Estimates, from a fitted model

Columns: ML-estimated formation enthalpy [eV/atom]; ML-estimated thermal conductivity [W/(cm K)]
ZrAs₃F₁₉: -2.58 0.0145
Fe₃Ag₃H₁₀C₃S₁₇: -0.23 0.0118
TbOF: -4.21 0.0500
VN₂H: -0.49 0.104
Sr₂Zn₃(PO₄)₂(IrO₃)₂: -2.16 0.0188
La₄O₃: -2.63 0.130
Ce₂ClCO₃: -2.94 0.0233
Rb₉Yb₂In₃As₆O₂₇: -2.16 0.0228
MnFe₁₃: 0.01 0.413
DySnHO₂: -2.13 0.156
HoO6TeV (space group P-31c): -2.46 0.0203
Nd2ScAlSeO5: -3.50 0.0308
Cs₄Mn₃S₅: -1.32 0.0125
CsY2Fe2Cl4: -1.59 0.0111
BIr: -0.23 0.354
LiNdCl₄: -2.51 0.0118
ZrMn₆: -0.13 0.065
Li17Ge4 (space group F-43m): -0.33 0.0320
CsBi3SiO7: -1.83 0.0094
MgNb₃: 0.03 0.157
Ni₁₇Si₄ (space group F4̄3m): -0.36 0.243
Nb₃As₄S₁₁: -0.63 0.0225
Ba₃TeS₆ (space group P1̄): -1.53 0.0086
EuSF (space group P2₁/c): -3.09 0.0261
Nd₀.₉₅La₀.₀₅CoO₂.₉₈₅: -2.59 0.0400
Cu2NF: -0.31 0.053
YbI2: -1.75 0.0099
CeN₂: -1.33 0.109
CaTa₆Ni₃O₁₉: -2.77 0.0307
SiIN: -0.83 0.065
Rb₈Ag₂O₅: -1.13 0.0105
Ba₂Sb₂O₇ (space group Imma): -2.40 0.0313